- TiTaPt2 [P4/mmm]: ML-r²SCAN bulk modulus 239 GPa